Approximate values from a learned model for materials that may not exist (not first-principles results).

[ML-r²SCAN] melt-quenched amorphous Ga15Ge28Te57 (remark: a learned potential made the glass): εs = 23.1
[ML-r²SCAN] amorphous Ag47Ga30W23 oxide (remark: a learned potential made the glass): εs = 13.9
[ML-r²SCAN] amorphous Ge18Te61Se21 (remark: a learned potential made the glass): εs = 21.9
[ML-r²SCAN] melt-quenched amorphous Hf0.73Ta0.22Sc0.05O2.085 (remark: a learned potential made the glass): εs = 19.3
[ML-r²SCAN] melt-quenched amorphous AlZrMgOxNy (Al:Zr:Mg = 75:14:11, O:N = 50:50) (remark: a learned potential made the glass): εs = 12.1
[ML-r²SCAN] melt-quenched amorphous N0.33C0.26Si0.23B0.18 (ρ = 2.329 g/cm³) (remark: a learned potential made the glass): εs = 8.2
[ML-r²SCAN] melt-quenched amorphous Si0.85Hf0.15O2 (remark: a learned potential made the glass): εs = 4.87
[ML-r²SCAN] amorphous Ge30Ga26Sn22Ag22 oxide (remark: a learned potential made the glass): εs = 12.0
[ML-r²SCAN] melt-quenched amorphous Ta0.85Hf0.15O2.425 (remark: a learned potential made the glass): εs = 18.7
[ML-r²SCAN] melt-quenched amorphous In0.47Sn0.28Ga0.25O1.64 (remark: a learned potential made the glass): εs = 14.8
[ML-r²SCAN] amorphous N56Hf44 oxide (remark: a learned potential made the glass): εs = 11.5
[ML-r²SCAN] amorphous La44Nb49Se7 (remark: a learned potential made the glass): εs = 19.5
[ML-r²SCAN] melt-quenched amorphous S39Te20Ti41 (remark: a learned potential made the glass): εs = 25.4
[ML-r²SCAN] amorphous Sb28Ge10Te33Se29 (remark: a learned potential made the glass): εs = 30.2
[ML-r²SCAN] melt-quenched amorphous Se35Te33Ti32 (remark: a learned potential made the glass): εs = 26.0
[ML-r²SCAN] amorphous Si60Co21Ti11Ni8 oxynitride with 47% N (remark: a learned potential made the glass): εs = 9.8
[ML-r²SCAN] amorphous Te55Hf18Y17Bi10 oxide (remark: a learned potential made the glass): εs = 17.9
[ML-r²SCAN] melt-quenched amorphous SiMgBLaOxNy (Si:Mg:B:La = 47:28:14:11, O:N = 80:20) (remark: a learned potential made the glass): εs = 8.9
[ML-r²SCAN] melt-quenched amorphous SiZrOxNy (Si:Zr = 83:17, O:N = 30:70) (remark: a learned potential made the glass): εs = 10.0
[ML-r²SCAN] melt-quenched amorphous S41Sb26Zn33 (remark: a learned potential made the glass): εs = 18.5
[ML-r²SCAN] melt-quenched amorphous Si0.51B0.38P0.11O1.865 (remark: a learned potential made the glass): εs = 3.75
[ML-r²SCAN] amorphous Ge36In9As55 (remark: a learned potential made the glass): εs = 21.4
[ML-r²SCAN] melt-quenched amorphous La0.85Ta0.15O1.65 (remark: a learned potential made the glass): εs = 25.8
[ML-r²SCAN] amorphous Si61Ge30Zr9 oxide (remark: a learned potential made the glass): εs = 4.97
[ML-r²SCAN] melt-quenched amorphous Ta0.45Zr0.28Ti0.27O2.225 (remark: a learned potential made the glass): εs = 22.2
[ML-r²SCAN] amorphous Ni53La47 oxide (remark: a learned potential made the glass): εs = 20.1
[ML-r²SCAN] melt-quenched amorphous In15S26Te59 (remark: a learned potential made the glass): εs = 29.5
[ML-r²SCAN] melt-quenched amorphous La0.89Sc0.11O1.5 (remark: a learned potential made the glass): εs = 26.1
[ML-r²SCAN] melt-quenched amorphous Fe33H7N60 (ρ = 2.595 g/cm³) (remark: a learned potential made the glass): εs = 15.7
[ML-r²SCAN] melt-quenched amorphous Ge40P11S38Si11 (remark: a learned potential made the glass): εs = 15.2
[ML-r²SCAN] melt-quenched amorphous La0.73Si0.14Hf0.13O1.635 (remark: a learned potential made the glass): εs = 22.4
[ML-r²SCAN] amorphous Ti98Al2 oxide (remark: a learned potential made the glass): εs = 32.0